At the ML-DFT-r2SCAN level, the (101̄0) surface plane of hexagonal LaSbBr₅ (P6₃/mmc, No. 194) shows an E_ads(S) from r2SCAN of 0.03 eV. According to ML-RPBE, the (001) surface plane of tetragonal AlIr₄HfSc₂ (I4/mmm, No. 139) has an E_ad of N using RPBE of -0.34 eV. According to ML-DFT-r2SCAN, the (110) surface of Ag2ScInSe4 (Pmn21) (from the bulk band edges) has an IP of 5.91 eV. According to ML-r2SCAN+rVV10, monoclinic C₁₅H₁₅BrN₄ (P2₁/m, No. 11) has a hole mass of 7.2 m_0.